Output of a DFT surrogate for materials that may not exist (not calculations).

[an ML model of the study of a defect (r²SCAN+rVV10, against HSE06's band edges)] BaHfSeS2 [P212121], interstitial H (remark: further charges may be stable): defect formation enthalpy at mid-gap EF under the growth conditions most favourable to the defect = 0.81 eV
[ML-r²SCAN+rVV10 with HSE06 band edges] cubic LuPd(100) on top of chalcopyrite AgInTe2(001) (remark: this method failed a lab check): electron barrier height = 0.24 eV
[ML-r2SCAN] SnRbIO6(10-10) [P6322]: ionisation energy = 6.31 eV
[ML-r2SCAN] BiTe2 [Pnnm], (120) surface: ΔE_H* (r2SCAN) = 0.37 eV
[ML-r²SCAN+rVV10 with HSE06 band edges] cubic Mg2Ge(111)/TiO2(112) (I41/amd), fit 3: Ev(Mg2Ge) - Ev(TiO2) = 3.45 eV
[ML-HSEsol] PbNaBr5 [Pnma] (remark: without LO-TO splitting): ω_max(Γ) = 216 cm-1
[ML-r²SCAN+rVV10] amorphous Ag62Zn38 oxide (remark: a learned potential made the glass): formation energy per atom = -0.84 eV atom⁻¹
[ML-r²SCAN+rVV10] Ba2SnS4 [Ama2], (010) surface, from the bulk band edges: ionisation energy = 4.69 eV